Rough figures, taken from calculations and perturbed at random.

For interstitial Ga (Ga_i) diffusion in rhombohedral AlLaO3 (No. 167, rhombohedral, triply positive), the [1 2 -1] migration barrier expected from approximate r2SCAN is about 0.24 eV.
Estimated E_seg (from bulk Si) for substitutional Zn on the Si site at the GaP/Si(001) interface (1.69×10¹⁴ cm⁻²) (approximate r2SCAN): about -0.9 eV.
For a MoSeTe/W0.5Mo0.5Se2 heterobilayer (remark: this method failed a lab check: barrier for holes), approximate r²SCAN+rVV10 with HSE06 band edges gives the valence band offset Ev(Mo0.5W0.5Se2) − Ev(MoSeTe) as about -0.4 eV.
Approximate r2SCAN | a Σ5(310) Mo GB with O_i at site 1 | E_seg per defect | about -2.3 eV
The approximate dielectric-dependent hybrid with spin–orbit coupling value of the conduction band offset Ec(YScO3) − Ec(Sr0.5Ca0.5SnO3) for a Ca0.5Sr0.5SnO3/YScO3 heterostructure, (001) orientation, at the in-plane lattice constant of KTaO3 (remark: this method failed a lab check: barrier for electrons) is about 2.8 eV.
[approximate HSE06] The binding energy Eb (Fermi level at the host's own trapped hole's level, positive means attraction) for Ge_Y-Al_Y in cubic O3Y2 (remark: the host may rearrange around Al_Y–Ge_Y(+3)) is 0.31 eV.
For Y migration by the vacancy mechanism in GeO2 (P42/mnm, rutile, on Ge's site, paired with a vacancy of Ge, charge -5) (remark: The guest and the vacancy have formal charges of one sign, so they may repel, and be kept together only by the definition), the 2D migration barrier in the (1 1 0) plane expected from approximate HSE06 is about 2.7 eV.
Approximate HSE06 transition level ε(0/-1) measured down from the CBM for Zr_Al-Y_Al in corundum (Al2O3): 1.51 eV.
Property: bulk-to-site segregation energy; system: sample 4 of silicon contacted by amorphous Co0.50Si0.50 with the Si atom at site 3 of plane 1 (adjacent to 3 Co and 2 Si) replaced by B; approximate r²SCAN (VASP, relaxed) value: about 0.27 eV.
For grossite CaAl4O7(100) grown on rhombohedral LaAlO3(10-11), the conduction band offset Ec(CaAl4O7) − Ec(LaAlO3) at the approximate r²SCAN+rVV10 with HSE06 band edges level of theory is about 0.3 eV.
Modelling Cl_O-Al_Ga in monoclinic Ga2O3 with approximate HSE06, one finds that the binding energy Eb (neutral pair from neutral constituents, positive means attraction) is -0.41 eV.
[approximate r2SCAN] The interfacial segregation energy relative to bulk Si0.75Ge0.25 for C in place of Ge or Si at the interface of Si0.75Ge0.25 on Si(110) (0.6×10¹⁴ per cm²) (remark: the alloy is an ordered stand-in) is about -0.09 eV.
